| Compound | Space group | Theory | Onset of direct absorption at 10 per μm [eV] |
|---|---|---|---|
| TiCsPS5 | P-1 | ML-r2SCAN+rVV10 shifted to the HSE06 gap | 2.67 |
| cryolite-type sodium hexafluorogallate | - | ML-r2SCAN shifted to the HSE06 gap | 9.49 |
| PbAs2F12 | I-42d | ML-r2SCAN shifted to the HSE06 gap | 7.73 |
| lanthanum gallium telluride (La3GaTe6) | Cmc21 | ML-r2SCAN+rVV10 shifted to the HSE06 gap | 2.33 |
| K6H5C25Br9N6O8 | P-1 | ML-r2SCAN+rVV10 shifted to the HSE06 gap | 3.78 |
| lithium lutetium copper selenide (LiLu2CuSe4) | Pm | ML-r2SCAN+rVV10 shifted to the HSE06 gap | 3.32 |
| K3Sr2AsS6 | Cc | ML-r2SCAN+rVV10 shifted to the HSE06 gap | 3.55 |
| vanadium cobalt thallium antimonide (V2Co2TlSb) | I-42d | ML-r2SCAN shifted to the HSE06 gap | 1.67 |
| Ba3IrC3N3 | P63/m | ML-r2SCAN shifted to the HSE06 gap | 2.11 |
| francium plutonium fluoride (Fr3PuF7) | Cm | ML-r2SCAN shifted to the HSE06 gap | 7.41 |
| potassium chromium chloride (K5CrCl8) | Cmmm | ML-r2SCAN+U+rVV10 shifted to the HSE06 gap | 5.18 |
| BiLa3H8Se2 | C2/c | ML-r2SCAN shifted to the HSE06 gap | 3.20 |